Surrogate-model predictions (not simulated directly).

Compound, Theory, Remark, Electron barrier from the first layer into the second [eV]
Al0.1875In0.8125As/Mg0.6875Zn0.3125Te heterojunction (substrate: CdTe(001)), ML-HSE06 + SOC, this method failed a lab check, 1.59
Si/AlSb0.25P0.75 heterojunction (substrate: Si0.5625Ge0.4375(001)), ML-HSE06 + SOC, this method failed a lab check, 0.30
AlAs0.125Sb0.875/In0.125Ga0.875As0.875Sb0.125 on GaAs(001), ML-HSE06 + SOC, this method failed a lab check, -0.11
In0.5625Al0.0625Ga0.375As/In0.125Al0.6875Ga0.1875As0.4375Sb0.5625 heterojunction (substrate: GaAs(001)), ML-HSE06 + SOC, this method failed a lab check, 0.52
AlAs0.4375P0.5625/In0.75Al0.25P on InP(001), ML-HSE06 + SOC, this method failed a lab check, 0.24
Ga0.0625Al0.9375P/In0.1875Al0.125Ga0.6875P heterojunction (substrate: GaAs(001)), ML-HSE06 + SOC, this method failed a lab check, 0.44
Al0.8125In0.1875As/Al0.9375In0.0625As heterojunction (substrate: Al0.9375Ga0.0625Sb(001)), ML-HSE06 + SOC, this method failed a lab check, -0.04
In0.5Al0.4375Ga0.0625As0.875Sb0.125/InAs heterojunction (substrate: InP(001)), ML-HSE06 + SOC, this method failed a lab check, -0.60
In0.375Ga0.625As0.8125P0.1875/Al0.6875Ga0.3125As0.875P0.125 on Ge(110), ML-HSE06 + SOC, this method failed a lab check, 0.39
AlP0.1875As0.8125/Ga0.625Al0.375As heterojunction (substrate: GaAs(110)), ML-HSE06 + SOC, this method failed a lab check, 0.28
In0.75Ga0.25P/AlAs0.4375P0.5625 on Si0.875Ge0.125(110), ML-HSE06 + SOC, this method failed a lab check, -0.01
GaAs0.25Sb0.75/AlAs0.375Sb0.625 on GaSb(110), ML-HSE06 + SOC, this method failed a lab check, 0.68
CdSe/Al0.6875In0.3125As heterojunction (substrate: InP(001)), ML-HSE06 + SOC, this method failed a lab check, 0.94
In0.875Al0.125P/Al0.3125Ga0.6875As0.9375P0.0625 on GaAs(001), ML-HSE06 + SOC, this method failed a lab check, 0.26
Al0.4375In0.5625As/In0.6875Al0.25Ga0.0625P0.375Sb0.625 heterojunction (substrate: InP(001)), ML-HSE06 + SOC, this method failed a lab check, 0.24
GaP0.1875As0.8125/Ga0.1875In0.8125As heterojunction (substrate: GaAs(001)), ML-HSE06 + SOC, this method failed a lab check, -0.65
Si0.375Ge0.5625Sn0.0625/Al0.3125Ga0.6875As0.8125P0.1875 heterojunction (substrate: Ge(001)), ML-HSE06 + SOC, this method failed a lab check, 0.26
Ga0.6875Al0.3125As/GaP0.5As0.5 heterojunction (substrate: AlAs0.9375P0.0625(001)), ML-HSE06 + SOC, this method failed a lab check, 0.04
InAs0.5625P0.4375/In0.6875Al0.3125As0.125P0.875 on GaAs(001), ML-HSE06 + SOC, this method failed a lab check, 0.65
In0.9375Al0.0625As0.875Sb0.125/CdSe heterojunction (substrate: GaSb(001)), ML-HSE06 + SOC, this method failed a lab check, 0.21
Al0.6875Ga0.3125As0.6875P0.3125/AlAs0.3125P0.625Sb0.0625 heterojunction (substrate: In0.3125Al0.6875P(001)), ML-HSE06 + SOC, this method failed a lab check, -0.28
Ga0.1875Al0.8125N/Zn0.8125Cd0.1875O heterojunction (substrate: GaN(0001)), ML-HSE06 + SOC, this method failed a lab check, -1.58
Al0.625In0.375P/In0.4375Ga0.5625As0.0625P0.9375 heterojunction (substrate: GaAs(001)), ML-HSE06 + SOC, this method failed a lab check, 0.10
Al0.875Ga0.125As/Si0.96875Ge0.03125 on GaAs(001), ML-HSE06 + SOC, this method failed a lab check, -0.68
Si0.78125Ge0.21875/Si on Si0.5Ge0.5(001), ML-HSE06 + SOC, this method failed a lab check, -0.18
In0.3125Al0.6875As0.5P0.5/Al0.0625Ga0.9375As0.5625P0.4375 heterojunction (substrate: GaAs(001)), ML-HSE06 + SOC, this method failed a lab check, 0.12
In0.75Ga0.25As0.1875P0.8125/In0.5Al0.3125Ga0.1875As heterojunction (substrate: GaAs(001)), ML-HSE06 + SOC, this method failed a lab check, 0.08
GaP0.3125Sb0.6875/InAs0.1875P0.8125 on In0.25Ga0.75P(001), ML-HSE06 + SOC, this method failed a lab check, -0.30
AlAs/In0.25Al0.75As0.375P0.625 heterojunction (substrate: AlP(001)), ML-HSE06 + SOC, this method failed a lab check, 0.00
Ga0.5625Al0.4375Sb/In0.25Ga0.75As0.5Sb0.5 heterojunction (substrate: InAs(001)), ML-HSE06 + SOC, this method failed a lab check, -0.85
In0.375Ga0.625As0.4375Sb0.5625/Ga0.125Al0.875Sb heterojunction (substrate: InP(001)), ML-HSE06 + SOC, this method failed a lab check, 0.49
GaAs/Hg0.1875Cd0.8125S0.8125Te0.1875 heterojunction (substrate: InP(110)), ML-HSE06 + SOC, this method failed a lab check, -0.14